Surrogate-model predictions for known or invented materials:

Calculations on the (112) surface of MoSi (space group I41/amd) with ML-RPBE yield a RPBE ΔE$_{ads}$(*H) of -0.3 eV.
Calculations on the Rb$_{4}$K$_{2}$CdP$_{2}$Te(10-11) surface (space group R-3m, rhombohedral) with an ML model of the study of adsorption in HSE06 (starting from r2SCAN's structures) yield a hybrid-DFT (HSE06) adsorption energy for *N of 1.4 eV.
With ML-DFT-r2SCAN, we obtain for the MnCoAl$_{2}$(102) surface (space group P4/mmm, tetragonal) an E$_{ads}$(O) from r2SCAN of -1.5 eV.
With ML-DFT-r2SCAN, we obtain for the HfCo$_{3}$Al$_{2}$(10-13) surface (space group P-3m1, trigonal) an E$_{ads}$(N) from r2SCAN of -1.8 eV.
With ML-RPBE, we obtain for the (10-10) surface of Cu10Sn3 (space group P63/m) a ΔE$_{ads}$(OOH) at the RPBE level of 3.6 eV.
Calculations on the SnS$_{3}$(001) surface (space group P4/mmm, tetragonal) with ML-RPBE yield a RPBE ΔE$_{ads}$(*Cl) of 0.4 eV.
With an ML model of the study of adsorption in HSE06 (starting from r2SCAN's structures), we obtain for the (015) surface of Rh6LaAl5 (space group Immm) an adsorption energy E$_{ads}$ of H$_{2}$O calculated with the HSE06 hybrid functional of -0.7 eV.
With an ML model of the study of adsorption in HSE06 (starting from r2SCAN's structures), we obtain for the palmierite-type barium orthovanadate(0001) surface a hybrid-DFT (HSE06) adsorption energy for *H of 0.9 eV.
With an ML model of the study of adsorption in HSE06 (starting from r2SCAN's structures), we obtain for the (130) surface of Ti4CuC2 (space group Cmcm) a hybrid-DFT (HSE06) adsorption energy for *Cl of -2.8 eV.
Calculations on the (001) surface of Ta5YCu6 (space group Immm) with ML-DFT-r2SCAN yield a CO adsorption energy (r2SCAN) of -2.1 eV.
With ML-RPBE, we obtain for the (11-1) surface of Ce2Ir2Ru (space group C2/c) a RPBE ΔE$_{ads}$(*H) of -0.6 eV.
Calculations on the Ca$_{16}$Mg$_{8}$Sn$_{6}$Pd$_{3}$(101) surface (space group Immm, orthorhombic) with an ML model of the study of adsorption in HSE06+D4 (starting from r2SCAN+rVV10's structures) yield an O* adsorption energy ΔE$_{ads}$ (hybrid DFT, HSE06+D4) of -2.5 eV.
Calculations on the BiY$_{3}$Se$_{6}$(10-2) surface (space group P2$_{1}$/m, monoclinic) with an ML model of the study of adsorption in HSE06 (starting from r2SCAN+rVV10's structures) yield an adsorption energy E$_{ads}$ of CO calculated with the HSE06 hybrid functional of -0.4 eV.
Calculations on the ZrFeRhIn(110) surface (space group F-43m, cubic) with ML-RPBE yield a ΔE$_{ads}$(CH$_{3}$) at the RPBE level of 0.5 eV.
With ML-BEEF-vdW, on RPBE's structures, we obtain for the Pa$_{3}$Zn$_{12}$Co$_{2}$Pt(101) surface (space group Cmcm, orthorhombic) a BEEF-vdW hydrogen adsorption energy E$_{ads}$ of -0.5 eV.
Calculations on the (001) surface of AlFe2MoPt7Rh (space group C2/m) with ML-RPBE yield a RPBE ΔE$_{ads}$(*N) of 0.6 eV.